Surrogate-model predictions

Within surrogate HSE06, Na at a site normally held by Si and a single H interstitial on neighbouring sites in 3C-SiC is found to have a pair binding energy for a Fermi level at mid-gap of 2.54 eV. The B_Hf-Fe_i complex in monoclinic HfO2 (P21/c) was studied in estimated HSE06 (remark: shallow levels aren't counted), where its CBM-referenced depth of ε(0/-1) equals 1.81 eV. Within surrogate HSE06, the Li_Al-V_Al complex in wurtzite AlN (P63mc) (remark: shallow levels aren't counted) is found to have a position of the -1/-2 level above the VBM of 2.27 eV. Within ML-predicted HSE06, the first-neighbour pair formed by an interstitial H atom and one Sn atom in place of a host Al atom in alpha-Al2O3 (R-3c) (remark: shallow levels aren't counted) is found to have a 0/-1 transition level relative to the CBM (downward) of 1.63 eV.